These calculated values have been blurred a little, so none is exact.

With the approximate r2SCAN functional, the mean segregation energy ΔE_seg per point defect for Ru (10-15) GB structure 2 with O_i at site 3 works out to about -2.62 eV.
Result for a Σ5(210) cobalt grain boundary (2-fold cell) with carbon segregated to interstitial site 1 and phosphorus to the compressed substitutional site, approximate r2SCAN level, mean segregation energy ΔE_seg per point defect: about -0.65 eV.
For a system consisting of the Co Σ19(331) GB + F (interstitial, site 1), the approximate r2SCAN (Ansatz, grain ang: 14, mesh ang: 32, relaxed ang: 10) mean segregation energy ΔE_seg per point defect is -2.11 eV.
Approximate r2SCAN | a Σ17(410) Cu GB (variant 2) with one Cu vacancy at the site of large atomic volume | mean segregation energy ΔE_seg per point defect | -1.40 eV
Within approximate r2SCAN, the mean segregation energy ΔE_seg per point defect for a Σ5(310) grain boundary in Cu with C in hole 1 and O for its roomy atom comes to about -0.84 eV.
The approximate r2SCAN (Ansatz, on a learned potential's structure, mesh ang: 32) functional places the mean segregation energy ΔE_seg per point defect for the Mo Σ5(310) grain boundary with substitutional O at the tight site at -2.56 eV.
Note on a Σ13(320) grain boundary in Rh with S at interstitial site 1, Si at the roomy substitutional site and P at the tight substitutional site: mean segregation energy ΔE_seg per point defect with approximate r2SCAN (VASP, on a learned potential's structure, coarse mesh) is -1.43 eV.
System: a Σ13(134) grain boundary in Ir with C at interstitial site 3, F at the roomy substitutional site and N at the tight substitutional site; functional: approximate r2SCAN (Ansatz, on a learned potential's structure, mesh ang: 32); mean segregation energy ΔE_seg per point defect: -0.8 eV.
For a (20-21) grain boundary in Ru with S in hole 1 and N for its roomy atom, the mean segregation energy ΔE_seg per point defect at the approximate r2SCAN (Ansatz, on a learned potential's structure, mesh ang: 32) level of theory is -0.98 eV.
Modelling the Ru (11-22) GB + S interstitial (site #2) with approximate r2SCAN (Ansatz, on a learned potential's structure, coarse mesh), one finds that the mean segregation energy ΔE_seg per point defect is about 0.29 eV.
We report the approximate r2SCAN mean segregation energy ΔE_seg per point defect for a (11-23) GB in Ru with S substituting for Ru at the site of small Voronoi volume as about -2.56 eV.
